{"compound": "P63/mmc Ta4AlC3(0001) on R-3c NdAlO3(01-12), fit 3", "method": "ML-r2SCAN+rVV10 with HSE06 band edges", "remark": "this method failed a lab check; 4f levels left out", "Schottky barrier to the conduction band [eV]": 2.30}
{"compound": "Ti8C5(01-15) contact to AlN(11-20), fit 2", "method": "ML-r2SCAN+rVV10 with HSE06 band edges", "remark": "this method failed a lab check", "Schottky barrier to the conduction band [eV]": 2.37}
{"compound": "Ta2AlC(0001) contact to InGaAs2(100) [zincblende (110)]", "method": "ML-r2SCAN+rVV10 with HSE06 band edges", "remark": "this method failed a lab check", "Schottky barrier to the conduction band [eV]": -0.22}
{"compound": "Au(111) contact to LiI(111)", "method": "ML-r2SCAN+rVV10 with HSE06 band edges", "remark": "this method failed a lab check", "Schottky barrier to the conduction band [eV]": 3.47}
{"compound": "Hf(0001) contact to As2O5(110), fit 4", "method": "ML-r2SCAN+rVV10 with HSE06 band edges", "remark": "this method failed a lab check", "Schottky barrier to the conduction band [eV]": 0.16}
{"compound": "TaTe2(20-1) contact to SnS2(0001)", "method": "ML-r2SCAN+rVV10 with HSE06 band edges", "remark": "this method failed a lab check", "Schottky barrier to the conduction band [eV]": 0.29}
{"compound": "ErAs(100) contact to Cu3TaS4(100)", "method": "ML-r2SCAN+rVV10 with HSE06 band edges", "remark": "this method failed a lab check; 4f levels left out", "Schottky barrier to the conduction band [eV]": 0.88}
{"compound": "P63/mmc C(0001) on Pnma SrZnO2(001)", "method": "ML-r2SCAN+rVV10 with HSE06 band edges", "remark": "this method failed a lab check", "Schottky barrier to the conduction band [eV]": 1.89}
{"compound": "Pm-3n W(100) on P21/c Ca3WO6(001)", "method": "ML-r2SCAN+rVV10 with HSE06 band edges", "remark": "this method failed a lab check", "Schottky barrier to the conduction band [eV]": 0.67}
{"compound": "PrMg2(110) contact to CuGaTe2(110)", "method": "ML-r2SCAN+rVV10 with HSE06 band edges", "remark": "this method failed a lab check; 4f levels left out", "Schottky barrier to the conduction band [eV]": 0.60}
{"compound": "Y2C(0001) contact to AlF3(01-12)", "method": "ML-r2SCAN+rVV10 with HSE06 band edges", "remark": "this method failed a lab check", "Schottky barrier to the conduction band [eV]": 2.41}
{"compound": "Cu3Al(001) contact to Tb2O2Te(102), fit 2", "method": "ML-r2SCAN+rVV10 with HSE06 band edges", "remark": "this method failed a lab check; 4f levels left out", "Schottky barrier to the conduction band [eV]": 0.84}
{"compound": "Pm-3m TiIr3(100) on I-42d CuBSe2(101)", "method": "ML-r2SCAN+rVV10 with HSE06 band edges", "remark": "this method failed a lab check", "Schottky barrier to the conduction band [eV]": 1.66}
{"compound": "Pm-3m ThRh3(100) on F-43m ZrCoBi(100)", "method": "ML-r2SCAN+rVV10 with HSE06 band edges", "remark": "this method failed a lab check", "Schottky barrier to the conduction band [eV]": 0.54}
{"compound": "Fm-3m NiSi2(110) on F-43m TiPtSn(110)", "method": "ML-r2SCAN+rVV10 with HSE06 band edges", "remark": "this method failed a lab check", "Schottky barrier to the conduction band [eV]": 0.59}
{"compound": "RhTe(10-10) contact to monoclinic HfO2(10-1)", "method": "ML-r2SCAN+rVV10 with HSE06 band edges", "remark": "this method failed a lab check", "Schottky barrier to the conduction band [eV]": 2.96}
{"compound": "Ag(100) contact to AgCuS(001)", "method": "ML-r2SCAN+rVV10 with HSE06 band edges", "remark": "this method failed a lab check", "Schottky barrier to the conduction band [eV]": 0.79}
{"compound": "Sn(100) contact to c-BN(110)", "method": "ML-r2SCAN+rVV10 with HSE06 band edges", "remark": "this method failed a lab check", "Schottky barrier to the conduction band [eV]": 2.26}
{"compound": "Ag(111) contact to Ca2In2O5(001) [P2_1/c]", "method": "ML-r2SCAN+rVV10 with HSE06 band edges", "remark": "this method failed a lab check", "Schottky barrier to the conduction band [eV]": 1.06}
{"compound": "Pm-3m MgPd(110) on P-3m1 CaMg2N2(0001)", "method": "ML-r2SCAN+rVV10 with HSE06 band edges", "remark": "this method failed a lab check", "Schottky barrier to the conduction band [eV]": 2.32}
{"compound": "Ta4AlC3(0001) contact to hexagonal CuAlO2(10-10)", "method": "ML-r2SCAN+rVV10 with HSE06 band edges", "remark": "this method failed a lab check", "Schottky barrier to the conduction band [eV]": 1.53}
{"compound": "TaO2(100) contact to Ca3BiN(110)", "method": "ML-r2SCAN+rVV10 with HSE06 band edges", "remark": "this method failed a lab check", "Schottky barrier to the conduction band [eV]": 1.07}
{"compound": "Cr3Si(100) contact to Co3O4(100), fit 2", "method": "ML-r2SCAN+rVV10 with HSE06 band edges", "remark": "this method failed a lab check", "Schottky barrier to the conduction band [eV]": 1.42}
{"compound": "Ba2Nb5O9(001) contact to Li2PdO2(001)", "method": "ML-r2SCAN+rVV10 with HSE06 band edges", "remark": "this method failed a lab check", "Schottky barrier to the conduction band [eV]": 0.92}
{"compound": "Fm-3m TaN(100) on P42/nmc Zn3P2(100)", "method": "ML-r2SCAN+rVV10 with HSE06 band edges", "remark": "this method failed a lab check", "Schottky barrier to the conduction band [eV]": 0.96}
{"compound": "NiGe(001) contact to Y3GaO6(110)", "method": "ML-r2SCAN+rVV10 with HSE06 band edges", "remark": "this method failed a lab check", "Schottky barrier to the conduction band [eV]": 1.88}
{"compound": "Mo2C(010) contact to BaAgSb(0001)", "method": "ML-r2SCAN+rVV10 with HSE06 band edges", "remark": "this method failed a lab check", "Schottky barrier to the conduction band [eV]": 0.62}
{"compound": "Fm-3m HfC(100) on Fdd2 Au2O3(010)", "method": "ML-r2SCAN+rVV10 with HSE06 band edges", "remark": "this method failed a lab check", "Schottky barrier to the conduction band [eV]": 1.18}
{"compound": "Im-3m Nb(100) on P42/mnm ZnSb2O6(100)", "method": "ML-r2SCAN+rVV10 with HSE06 band edges", "remark": "this method failed a lab check", "Schottky barrier to the conduction band [eV]": -0.60}
{"compound": "TiN(100) contact to CaMg2N2(0001)", "method": "ML-r2SCAN+rVV10 with HSE06 band edges", "remark": "this method failed a lab check", "Schottky barrier to the conduction band [eV]": 1.36}
{"compound": "TbHg(100) contact to PbS(100), fit 3", "method": "ML-r2SCAN+rVV10 with HSE06 band edges", "remark": "this method failed a lab check; 4f levels left out", "Schottky barrier to the conduction band [eV]": 0.04}
{"compound": "Ag(111) contact to BeO(10-10)", "method": "ML-r2SCAN+rVV10 with HSE06 band edges", "remark": "this method failed a lab check", "Schottky barrier to the conduction band [eV]": 5.05}